Estimates for ideal, clean interfaces

P63/mmc Ti2GaC(0001) on P63/mmc Tb(10-10) by estimated r²SCAN+rVV10 → work of separation 2.88 J/m²
AlN(11$\bar{2}$0) with a HfW$_{2}$(110) overlayer by estimated r²SCAN+rVV10 (remark: this method failed a lab check: work of separation) → work of separation 2.78 J/m²
OsSb$_{2}$(010) with a TaO$_{2}$(101) overlayer by estimated r²SCAN+rVV10 (remark: this method failed a lab check: work of separation) → work of separation 1.39 J/m²
PdAs$_{2}$(110) with a Fe(110) overlayer by estimated r²SCAN+rVV10 → work of separation 2.82 J/m²
Na$_{2}$S(111) with a K$_{2}$PdCl$_{4}$(100) overlayer by estimated r²SCAN+rVV10 → work of separation 0.46 J/m²
Nb$_{3}$Pt(110) with a RuAl(110) overlayer by estimated r²SCAN+rVV10 → work of separation 4.71 J/m²
HfIr$_{3}$(100) with a NbC(100) overlayer by estimated r²SCAN+rVV10 → work of separation 3.81 J/m²
TaRu(101) with an Ir(110) overlayer by estimated r²SCAN+rVV10 → work of separation 5.92 J/m²